Estimated by a model fitted to DFT

C2221 BaNb2O6(010) on P2/c InTaO4(110) by estimated r2SCAN+rVV10 -> work of separation per unit area 1 J/m²